Approximate values: calculated results with some random noise added.

The approximate r²SCAN result for the interfacial segregation energy relative to bulk In0.5Ga0.5P of Se_P at the In0.5Al0.5P/In0.5Ga0.5P(001) interface (0.78×10¹⁴ per cm²) is 0.0 eV.
The minimum computed energy of the pair at 3.23 Å relative to the pair at its shortest separation (total charge -3) obtained with approximate r²SCAN for the arsenic-vacancy pair (As_N–V_Ga) in wurtzite gallium nitride (P63mc) (remark: As_N–v_Ga can rearrange into a lower defect) is about 1.46 eV.
Estimated minimum computed energy of the pair at 5.06 Å relative to the pair at its shortest separation (total charge 0) for the molybdenum-vacancy pair (Mo_W–V_S) in 2H-tungsten disulfide (P63/mmc) (approximate r²SCAN): about 0.21 eV.
The short answer is that the approximate r²SCAN interfacial segregation energy relative to bulk Al0.5Ga0.5As for S_As at the Al0.5Ga0.5As/GaAs(001) interface (0.78×10¹⁴ per cm²) is 0.03 eV.
Result for a substitutional Sn impurity (Ge or Si site) at the Si0.75Ge0.25-on-Si(001) interface (0.42×10¹⁴ per cm²) (remark: the alloy is an ordered stand-in), approximate r²SCAN level, change in ΔE_v and ΔE_c (Si0.75Ge0.25 − Si): 0.0 eV.
If you need the (0/1−) CTL above the VBM for the lutetium-tantalum pair (Lu_Hf–Ta_Hf) in m-hafnium oxide, approximate HSE06 gives about 4.52 eV.
The metastable (1+/0) CTL above the VBM obtained with approximate PBE0 for the carbon-fluorine pair (C_O–F_O) in cubic indium oxide is 2.78 eV.
For interstitial O at the Si0.75Ge0.25/Si(110) interface (1.19×10¹⁴ per cm²) (remark: the alloy is an ordered stand-in), we find the approximate r²SCAN energy of an interstitial in bulk Si0.75Ge0.25 relative to the main interface site to be 0.0 eV.
The approximate r²SCAN value of the interfacial segregation energy relative to bulk Si0.75Ge0.25 for a substitutional In impurity (Ge or Si site) at the Si0.75Ge0.25-on-Si(110) interface (1.19×10¹⁴ per cm²) (remark: the alloy is an ordered stand-in) is about 0.03 eV.
Our approximate r²SCAN estimate of the valence band offset ΔE_v (positive if lower in InP) for the In0.5Ga0.5As/InP(001) heterojunction is 0.49 eV.
The table lists the approximate r²SCAN with HSE06 band edges hole barrier height for Al deposited on a-ZrO2 (remark: a learned potential made the glass; doubtful) as about 3.67 eV.
Approximate r²SCAN (VASP, relaxed) electron SBH shift for the As_Si point defect with 4 Ti, 2 Ge and 1 Si neighbours in amorphous Ti0.50(Si,Ge)0.50 at its contact with the Si0.5Ge0.5 substrate (site 2 of sample 21): -0.12 eV.
The entry for 1L-CaFI/1L-In2Se3-oct (remark: this method failed a lab check: barrier for holes) records the approximate r²SCAN+rVV10 with HSE06 band edges valence band offset ΔE_v (positive if lower in CaFI) as about -0.3 eV.
We report the approximate HSE06 partition energy ΔE_part (in Ge relative to in Si) for Ge on (111) Si with Se substitution for either Ge or Si at the interface (1.95×10¹⁴ per cm²) as 0.3 eV.
For the segregation energy E_seg from the bulk of substitutional Al on Si site 1 (1 Ti and 4 Si neighbors) in layer 2 of the a-Ti0.50Si0.50/Si interface (sample 7), approximate HSE06+SOC yields -1.29 eV.
